Surrogate-model predictions

At the ML-predicted r²SCAN+rVV10 level, P-3m1 CaO2H2(0001) on I41/amd TbVO4(100) shows a work of separation of 0.62 J/m². At the ML-predicted r²SCAN+rVV10 level, a Hf3Si2(100) [P4/mbm]/V2AlC(0001) [P63/mmc] junction shows a work of separation of 4.09 J/m². According to ML-predicted r²SCAN+rVV10, a SrS(100) [Fm-3m]/CrSi2(10-10) [P6222] junction has a work of separation of 1.37 J/m². At the ML-predicted r²SCAN+rVV10 level, a Ti3InN(100) [Pm-3m]/KMgH3(110) [Pm-3m] junction (remark: this method failed a lab check: work of separation) shows a work of separation of 1.12 J/m². According to ML-predicted r²SCAN+rVV10, a ScNi2(100) [Fd-3m]/NiAl(110) [Pm-3m] junction has a work of separation of 3.57 J/m². According to ML-predicted r²SCAN+rVV10, scheelite-structured LiYF4(112) covered by Sn(100) (remark: this method failed a lab check: a work of adhesion's change between two substrates) has a work of separation of 0.28 J/m². According to ML-predicted r²SCAN+rVV10, a MnAl(001) [P4/mmm]/LaCuO2(01-12) [R-3m] junction (remark: this method failed a lab check: work of separation) has a work of separation of 1.67 J/m². At the ML-predicted r²SCAN+rVV10 level, a HoMg(110) [Pm-3m]/TiRe(111) [Pm-3m] junction shows a work of separation of 3.44 J/m². According to ML-predicted r²SCAN+rVV10, a Co2Al9(001) [P21/c]/Ti8C5(01-12) [R-3m] junction has a work of separation of 3.22 J/m². At the ML-predicted r²SCAN+rVV10 level, I4/mcm Hf2Si(101) on Fmmm Rb2P3(111) (remark: this method failed a lab check: work of separation) shows a work of separation of 1.31 J/m². At the ML-predicted r²SCAN+rVV10 level, a Pd(100) [Fm-3m]/BaHCl(001) [P4/nmm] junction (remark: this method failed a lab check: work of separation) shows a work of separation of 0.83 J/m². According to ML-predicted r²SCAN+rVV10, a Ba3As2O8(01-12) [R-3m]/LaScO3(001) [Pnma] junction has a work of separation of 1.39 J/m². According to ML-predicted r²SCAN+rVV10, a Cu(111) [Fm-3m]/ZrPtGe(001) [Pnma] junction has a work of separation of 3.11 J/m². At the ML-predicted r²SCAN+rVV10 level, P21/m V2O5(001) on R-3m RbTmS2(0001) shows a work of separation of 0.57 J/m². According to ML-predicted r²SCAN+rVV10, a Ta2Si(112) [I4/mcm]/NbIr(101) [P4/mmm] junction has a work of separation of 4.69 J/m². At the ML-predicted r²SCAN+rVV10 level, Zr(0001) on WSi2(001) (molybdenum disilicide structure) (remark: this method has passed no lab check, and failed one on pairs that react) shows a work of separation of 4.28 J/m². At the ML-predicted r²SCAN+rVV10 level, a ZrIr3(111) [Pm-3m]/Rb2S(111) [Fm-3m] junction (remark: this method failed a lab check: work of separation) shows a work of separation of 1.1 J/m². At the ML-predicted r²SCAN+rVV10 level, a ScB2(11-20) [P6/mmm]/Ra(110) [Im-3m] junction shows a work of separation of 1.65 J/m². At the ML-predicted r²SCAN+rVV10 level, an AlInAs2(100) [P-4m2] [zincblende (110)]/KMgF3(100) [Pm-3m] junction shows a work of separation of 0.46 J/m². At the ML-predicted r²SCAN+rVV10 level, P-3m1 BaMg2P2(0001) on P-3m1 SnSe2(0001) shows a work of separation of 0.52 J/m². At the ML-predicted r²SCAN+rVV10 level, a TiSi2(010) [Fddd]/VB2(10-11) [P6/mmm] junction shows a work of separation of 2.79 J/m². According to ML-predicted r²SCAN+rVV10, an Y2BiO2(001) [I4/mmm]/TiAl3(001) [I4/mmm] junction has a work of separation of 2.73 J/m². At the ML-predicted r²SCAN+rVV10 level, I4/mmm Hf3Te2(001) on Imm2 Cu2GeTe3(010) shows a work of separation of 0.31 J/m². At the ML-predicted r²SCAN+rVV10 level, a LaRh(001) [Cmcm]/Mo3B2(100) [P4/mbm] junction shows a work of separation of 3.24 J/m².